# Estimates from a network trained on simulations

compound; functional; remark; result
junction between GaAs0.3125Sb0.6875 and GaAs0.1875Sb0.8125, strained to InP (001); ML-HSE06 with spin–orbit coupling; this method failed a lab check; VBO (GaAs0.3125Sb0.6875 − GaAs0.1875Sb0.8125) -0.11 eV
junction between In0.5625Ga0.4375As0.375P0.625 and In0.875Ga0.125P, strained to InP (001); ML-HSE06 with spin–orbit coupling; this method failed a lab check; VBO (In0.5625Ga0.4375As0.375P0.625 − In0.875Ga0.125P) 0.23 eV
In0.5Ga0.5As0.9375P0.0625/In0.3125Al0.6875As0.5P0.5 on InP(110); ML-HSE06 with spin–orbit coupling; this method failed a lab check; VBO (In0.5Ga0.5As0.9375P0.0625 − In0.3125Al0.6875As0.5P0.5) 0.40 eV
junction between Al0.8125Ga0.1875As0.125P0.875 and AlAs, strained to GaAs (001); ML-HSE06 with spin–orbit coupling; this method failed a lab check; VBO (Al0.8125Ga0.1875As0.125P0.875 − AlAs) -0.17 eV
junction between Si0.28125Ge0.71875 and GaAs0.9375P0.0625, strained to Si0.955Ge0.045 (110); ML-HSE06 with spin–orbit coupling; this method failed a lab check; VBO (Si0.28125Ge0.71875 − GaAs0.9375P0.0625) 0.32 eV
In0.9375Al0.0625As0.9375Sb0.0625/In0.4375Ga0.5625As0.75Sb0.25 on GaP(110); ML-HSE06 with spin–orbit coupling; this method failed a lab check; VBO (In0.9375Al0.0625As0.9375Sb0.0625 − In0.4375Ga0.5625As0.75Sb0.25) -0.13 eV
junction between Al0.5625Ga0.4375As and GaP0.8125Sb0.1875, strained to Al0.75Ga0.25P (001); ML-HSE06 with spin–orbit coupling; this method failed a lab check; VBO (Al0.5625Ga0.4375As − GaP0.8125Sb0.1875) -0.24 eV
junction between AlAs0.8125Sb0.1875 and InAs0.4375P0.5625, strained to GaAs (110); ML-HSE06 with spin–orbit coupling; this method failed a lab check; VBO (AlAs0.8125Sb0.1875 − InAs0.4375P0.5625) -0.23 eV